Pd7InP2Te2 in I4/mmm was studied in ML-DFT (r2SCAN), where its G equals 37.6 GPa.
Within ML-r2SCAN+rVV10, Sn(100) [I4_1/amd]/Sm2O2S(0001) [P-3m1] (remark: this method failed a lab check) is found to have an ideal work of separation of 0.53 J/m².
Within ML-r2SCAN+U, the (1 1 2) surface of Pb3FeF9·H2O in P-1, No. 2 is found to have a VBM depth below vacuum of 7.25 eV.
The (0 0 1) surface of Sr2VCr3BiO2 in Amm2, No. 38 was studied in ML-DFT (r2SCAN), where its WF equals 2.59 eV.
Within ML-hybrid DFT (HSE06), KBaBO3 in C2/m, No. 12 is found to have a predicted band gap of 5.20 eV.
Within ML-r2SCAN+U, UAs2O6 in P-31m, No. 162 (remark: without LO-TO splitting) is found to have a highest phonon wavenumber at q = 0 (without LO–TO splitting) of 721 cm^-1.
Within ML-r2SCAN, averaged at 300 K, over all directions, BeAg2SnPt12Se3S13 in P-1, No. 2 is found to have an avg. mh* of 1.10 m0.
Within ML-r2SCAN+rVV10, LaCeO2I2 in P4mm, No. 99 is found to have an effective hole mass of 38 m0.
glassy Al0.53Zr0.39P0.08O1.775 was studied in ML-r2SCAN with HSE06's shift (remark: a learned potential made the glass; this method failed a lab check), where its predicted Tauc optical gap equals 5.48 eV.
Within ML-r2SCAN+rVV10, the (1 0 1) surface of HgZnTi2Sb4 in I-4, No. 82 is found to have a VBM depth below vacuum of 4.76 eV.
Within ML-DFT (r2SCAN), glassy B0.77Mg0.17Si0.06O1.445 (remark: a learned potential made the glass) is found to have a static dielectric constant of 4.56.
Within an ML model of a learned potential, glassy Si0.24As0.31Sb0.04Se0.41 is found to have a density ρ of 3.67 g cm⁻³.
A neutral In vacancy in SrCeIn4Ir2Pt2 in P-1 (In-rich) was studied in ML-DFT (r2SCAN), where its ΔEf equals 2.03 eV.
LiYCuPbS2 in Cc, No. 9 was studied in ML-hybrid DFT (HSE06), where its predicted band gap equals 0.55 eV.
Within ML-DFT (r2SCAN), Bi2ScO4I in P4/mmm, No. 123 (300 K) is found to have an isotopically pure κph of 5.3 W/m·K.
I4/mcm Ta5Si3(110) on I-42d SiO2(001) was studied in ML-r2SCAN+rVV10 with HSE06 band edges (remark: this method failed a lab check), where its Schottky barrier height for electrons equals 2.98 eV.
Within ML-DD-RSH-CAM, S on F's site in AlF3 in Cmcm (remark: further charges may be stable) is found to have a trap level Et − Ev (0/1-) of 8.98 eV.
MgHf4C4 in P-3m1 was studied in ML-DFT (r2SCAN), where its bulk modulus B0 equals 155 GPa.
Mg7Be16N15 in P-31m, No. 162 was studied in ML-DFT (r2SCAN), where its G equals 161 GPa.
Within ML-r2SCAN+rVV10 with HSE06 band edges, R-3c GaBO3(10-14) on Fm-3m BaO(100) is found to have a VBM of GaBO3 relative to BaO of -4.38 eV.
Within ML-r2SCAN+U, the point defect V_O[0] in Na4WO2N2 in P-1, No. 2 (oxygen-rich environment) is found to have a ΔEf of 5.49 eV.
glassy As0.23Sb0.15Te0.14Se0.48 was studied in an ML model of a learned potential, where its density ρ equals 4.82 g cm⁻³.
The (0 1 0) surface of V2In3Ga12Co12 in C2/c, No. 15 was studied in ML-DFT (r2SCAN), where its WF equals 4.48 eV.
Within ML-HSE06+SOC, Ge/AlAs0.9375P0.0625 on Si0.71875Ge0.28125(001) (remark: this method failed a lab check) is found to have a CBM of AlAs0.9375P0.0625 relative to Ge of -0.25 eV.
Within an ML model of the study of a defect (r2SCAN, against HSE06's band edges), Cu on Mg's site in Mg2PN3 in Cmc21 (remark: further charges may be stable) is found to have an energy of formation of the defect with the Fermi energy at the gap centre, in the growth limit that favours it of 1.40 eV.
Within ML-r2SCAN+rVV10, the (1 1 0) surface of InBP2 in Pna2_1, No. 33 is found to have a surface energy per unit area of 0.90 J/m².
PtSn2 on InAlAs2(001) was studied in ML-r2SCAN with HSE06 band edges (remark: this method failed a lab check), where its Schottky barrier height for electrons equals 0.66 eV.
Within ML-DFT (r2SCAN), La2Pd4InGe3 in P-4m2, No. 115 is found to have a G of 32.0 GPa.
1L-ZrSe3 supported on Mo(110) was studied in ML-r2SCAN+rVV10, where its unrelaxed W_sep equals 3.31 J/m².
Within ML-PBE0, the point defect Sn_Al in AlN (aluminum nitride) in P6_3mc, No. 186 (remark: further charges may be stable) is found to have a trap level Et − Ev (0/1-) of 4.93 eV.
Within ML-hybrid DFT (HSE06), Sr(HF2)2 in Fddd, No. 70 is found to have an electronic part of the relative permittivity (εel) of 1.96.
Within ML-r2SCAN+rVV10, 1L-BiOI supported on In(101) is found to have an unrelaxed W_sep of 0.32 J/m².